Calculated results with some random noise added

monoclinic HfO2 in P21/c, Si on Hf's site next to interstitial F | approximate HSE06 (remark: Si_Hf–F_i(+2) can rearrange into a lower defect; Si_Hf–F_i can rearrange into a lower defect; the host may rearrange around Si_Hf–F_i(+2); F_i(+1) can rearrange into a lower defect; F_i can rearrange into a lower defect) | binding energy Eb for Fermi level at the host's own trapped hole's level (energy cost of separating the pair): 0.37 eV